TaS2Br2 [P-1] by ML-r2SCAN+rVV10 => universal anisotropy index 5
orthorhombic LiMgPdTi [Cmmm] by ML-r2SCAN => universal anisotropy index 2.0
SrFe7Sn2Ge2Pd [Pmmm] by ML-r2SCAN => universal anisotropy index 0.7
triclinic Ag₃Mo₆S₁₅Se₂Tl [P1̄] by ML-r2SCAN => universal anisotropy index 4
monoclinic AuCrMgTe₃ [P2₁/m] by ML-r2SCAN+rVV10 => universal anisotropy index 1.8
hexagonal Bi₂GaPPuZr₆ [P6̄2m] by ML-r2SCAN => universal anisotropy index 0.14
triclinic CeCrMg₂O₁₁V₂ [P1̄] by ML-r2SCAN+U => universal anisotropy index 0.7
Hf2TlC [P63/mmc] by ML-r2SCAN => universal anisotropy index 0.06
La4AlGa3Co4O16 [C2/m] by ML-r2SCAN+U => universal anisotropy index 0.21
orthorhombic RhSn₄Zn₂ [Amm2] by ML-r2SCAN => universal anisotropy index 0.6
trigonal Cu₂Ga₂Zr [P3̄m1] by ML-r2SCAN => universal anisotropy index 0.6
tetragonal C₂CeKO₆ [I4₁/acd] by ML-r2SCAN+U => universal anisotropy index 1.8
cubic Ba₂O₆SnW [Fm3̄m] by ML-r2SCAN+U => universal anisotropy index 0.8
ScInTe3 [Amm2] by ML-r2SCAN => universal anisotropy index 1.5
monoclinic S₄SiTi [P2₁/c] by ML-r2SCAN => universal anisotropy index 5
MnPd6As [P4/mmm] by ML-r2SCAN => universal anisotropy index 1.1